Estimated by a model fitted to DFT

{"formula": "Nb(111) grown on Sc5Ge3(0001)", "xc": "ML-predicted r2SCAN+rVV10", "work of separation W_sep [J/m²]": 3.7}
{"formula": "CoAl(111) grown on BaTe(100)", "xc": "ML-predicted r2SCAN+rVV10", "remark": "this method failed a lab check: work of separation", "work of separation W_sep [J/m²]": 1.4}
{"formula": "AuSn4(010) grown on ZrRh3(111)", "xc": "ML-predicted r2SCAN+rVV10", "work of separation W_sep [J/m²]": 2.9}
{"formula": "Cmcm Fe3Al2Si4(021) on P21/c TaON(11-1)", "xc": "ML-predicted r2SCAN+rVV10", "remark": "this method failed a lab check: work of separation", "work of separation W_sep [J/m²]": 2.2}
{"formula": "R-3m Sb2Te2Se(0001) on P-62m CaAgP(10-10)", "xc": "ML-predicted r2SCAN+rVV10", "work of separation W_sep [J/m²]": 0.8}
{"formula": "I41/a HfGeO4(001) on P-3m1 La2O3(0001)", "xc": "ML-predicted r2SCAN+rVV10", "work of separation W_sep [J/m²]": 1.9}
{"formula": "LaPd3(110) grown on PdGa(110)", "xc": "ML-predicted r2SCAN+rVV10", "work of separation W_sep [J/m²]": 3.1}
{"formula": "Pm-3n V3Sb(100) on Cmcm FeAl6(111)", "xc": "ML-predicted r2SCAN+rVV10", "work of separation W_sep [J/m²]": 3.3}
{"formula": "Ti2Se(010) grown on tetragonal MoO2(101)", "xc": "ML-predicted r2SCAN+rVV10", "work of separation W_sep [J/m²]": 2.7}
{"formula": "Pnma Cr3C2(101) on Im-3m Fe(110)", "xc": "ML-predicted r2SCAN+rVV10", "work of separation W_sep [J/m²]": 4.9}
{"formula": "Cu(111) grown on AgAlTe2(101)", "xc": "ML-predicted r2SCAN+rVV10", "remark": "this method failed a lab check: work of separation", "work of separation W_sep [J/m²]": 1.3}
{"formula": "VIr3(110) grown on perovskite CaSnO3(010)", "xc": "ML-predicted r2SCAN+rVV10", "remark": "this method failed a lab check: work of separation", "work of separation W_sep [J/m²]": 3}
{"formula": "Pm-3m NdB6(111) on Fm-3m PrH2(111)", "xc": "ML-predicted r2SCAN+rVV10", "work of separation W_sep [J/m²]": 1.5}
{"formula": "Cmcm BaPdS2(110) on P42/nmc HfO2(101)", "xc": "ML-predicted r2SCAN+rVV10", "work of separation W_sep [J/m²]": 0.6}
{"formula": "Pt(111) bonded to Y2Si2O7(111)", "xc": "ML-predicted r2SCAN+rVV10", "remark": "this method failed a lab check: a work of adhesion's change between two substrates", "work of separation W_sep [J/m²]": 0.9}
{"formula": "I4/mcm Zr2Si(101) on P63/mmc Ru(0001)", "xc": "ML-predicted r2SCAN+rVV10", "work of separation W_sep [J/m²]": 4.3}
{"formula": "Rh2O3(100) grown on Sr2Si(001)", "xc": "ML-predicted r2SCAN+rVV10", "work of separation W_sep [J/m²]": 2.6}
{"formula": "BaCu4S3(021) grown on InGaO3(11-20)", "xc": "ML-predicted r2SCAN+rVV10", "work of separation W_sep [J/m²]": 1.1}
{"formula": "Ta2Ni(110) grown on NiS(10-11)", "xc": "ML-predicted r2SCAN+rVV10", "work of separation W_sep [J/m²]": 3.9}
{"formula": "TiS3(001) grown on Bi2O2Se(103)", "xc": "ML-predicted r2SCAN+rVV10", "work of separation W_sep [J/m²]": 0.4}
{"formula": "RbTbS2(10-14) grown on SrMg2As2(10-11)", "xc": "ML-predicted r2SCAN+rVV10", "work of separation W_sep [J/m²]": 0.7}
{"formula": "BaS3(001) grown on InSe(0001) [P-6m2]", "xc": "ML-predicted r2SCAN+rVV10", "work of separation W_sep [J/m²]": 0.2}
{"formula": "TaSe3(001) grown on Fe3Si(110)", "xc": "ML-predicted r2SCAN+rVV10", "work of separation W_sep [J/m²]": 1.7}
{"formula": "Pt2Si(112) grown on K2PtS2(001)", "xc": "ML-predicted r2SCAN+rVV10", "remark": "this method failed a lab check: work of separation", "work of separation W_sep [J/m²]": 0.6}
{"formula": "AlSb(110) grown on InAs(110)", "xc": "ML-predicted r2SCAN+rVV10", "work of separation W_sep [J/m²]": 1.5}
{"formula": "VP(10-10) grown on FeCo(110)", "xc": "ML-predicted r2SCAN+rVV10", "work of separation W_sep [J/m²]": 3.4}
{"formula": "HfSe3(001) grown on Gd3GaO6(110)", "xc": "ML-predicted r2SCAN+rVV10", "work of separation W_sep [J/m²]": 0.6}
{"formula": "Pm-3m HfRu(110) on Pn-3m SiC2N4(111)", "xc": "ML-predicted r2SCAN+rVV10", "remark": "this method failed a lab check: work of separation", "work of separation W_sep [J/m²]": 1.9}
{"formula": "WSe2(0001) grown on AlGa3N4(010) [wurtzite (11-20)]", "xc": "ML-predicted r2SCAN+rVV10", "work of separation W_sep [J/m²]": 0.4}
{"formula": "Ag(111) bonded to La2SiO5(100)", "xc": "ML-predicted r2SCAN+rVV10", "remark": "this method failed a lab check: a work of adhesion's change between two substrates", "work of separation W_sep [J/m²]": 0.8}
{"formula": "Be(0001) bonded to TaSi2(0001)", "xc": "ML-predicted r2SCAN+rVV10", "remark": "this method has passed no lab check, and failed one on pairs that react", "work of separation W_sep [J/m²]": 3.1}
{"formula": "Xe(110) grown on MgB7(011)", "xc": "ML-predicted r2SCAN+rVV10", "work of separation W_sep [J/m²]": 0.3}